Approximate values: calculated results with some random noise added.

[approximate PBE0] The (-/0) CTL above the VBM for yttrium incorporated on the hafnium sublattice complexed with silicon incorporated on the hafnium sublattice in monoclinic hafnia is 1.50 eV.
The complex binding energy for Fermi energy at the conduction band edge (positive if bound) obtained with approximate HSE06 for titanium incorporated on the hafnium sublattice complexed with indium incorporated on the hafnium sublattice in monoclinic hafnia is -0.21 eV.
The electron injection barrier obtained with approximate r²SCAN with HSE06 band edges for Ir2P on top of AlGaN2(000-1) (remark: this method failed its lab check) is 1.4 eV.
We consider vacancy-mediated nickel diffusion on the titanium sublattice in titanium monocarbide (No. 225, rock-salt) (remark: The search reached its limit of time before it had tried every likely hop, so a lower path is likelier than usual; The C atoms round a vacancy of Ti can bond to each other in many ways, of which a search meets only some), for which the approximate r2SCAN Em (3D) is 5.47 eV.
For the fcc Rh(100)/scheelite-type CaZnF4(001) interface (remark: this method failed a lab check: work of separation), approximate r²SCAN+rVV10 gives the work of separation as 0.8 J/m².
In approximate HSE06, the (2-/0) CTL below the CBM associated with hydrogen at an interstitial site complexed with beryllium incorporated on the gallium sublattice in gallium(III) arsenide (remark: at or just beyond a band edge in HSE06) is about 0.09 eV.
With approximate r²SCAN+rVV10 with HSE06 band edges, the valence band step from PtSSe to PbFI for PtSSe on PbFI (remark: this method failed a lab check: barrier for holes) is about -0.84 eV.
Property: barrier to migration along the (0 0 1) plane; system: boron interstitial migration in ordered In0.5Ga0.5As (No. 115, ordered zinc-blende, singly positive); approximate r2SCAN value: about 0.70 eV.
For the energy required to form a vacancy of vacancy-mediated magnesium diffusion on the tungsten sublattice in tungsten, approximate r2SCAN yields 3.80 eV.
For the conduction band step from ZrSe3 to ZrNBr of ZrNBr on ZrSe3, approximate r²SCAN+rVV10 with HSE06 band edges yields about -0.4 eV.
